Estimated by a model fitted to DFT

Q: What does estimated r2SCAN+rVV10 give for Ta(110) on YVO4(110) (zircon structure) (remark: this method failed a lab check: a work of adhesion's change between two substrates)?
A: The separation work is 2.09 J m⁻².

Task: estimate the estimated r2SCAN+rVV10 result for Pm-3m AuZn(111) on P63/mmc Cr2AlC(0001).
Answer: ideal work of separation (W_sep) 3.72 J m⁻²

Q: What does estimated r2SCAN+rVV10 give for tetragonal ScVO4 (110) on top of rhombohedral AlF3 (10-11)?
A: The ideal work of separation (W_sep) is 1.07 J m⁻².

Q: What does estimated r2SCAN+rVV10 give for tetragonal W2B (101) on top of η′-Cu6Sn5 (001)?
A: The ideal work of separation (W_sep) is 3.56 J m⁻².

Q: What does estimated r2SCAN+rVV10 give for tetragonal Zr3Te (110) on top of orthorhombic InS (100) (remark: this method failed a lab check: work of separation)?
A: The ideal work of separation (W_sep) is 3.38 J m⁻².

Task: estimate the estimated r2SCAN+rVV10 result for defect chalcopyrite ZnAl2Te4 (100) on top of orthorhombic CaMnO3 (010).
Answer: ideal work of separation (W_sep) 0.61 J m⁻²

Q: What does estimated r2SCAN+rVV10 give for cubic Fe (110) on top of tetragonal Ta2Ni (110)?
A: The ideal work of separation (W_sep) is 5.11 J m⁻².

Q: What does estimated r2SCAN+rVV10 give for cementite-type Cr3C (001) on top of orthorhombic Sr2Sn (101) (remark: this method failed a lab check: work of separation)?
A: The ideal work of separation (W_sep) is 2.56 J m⁻².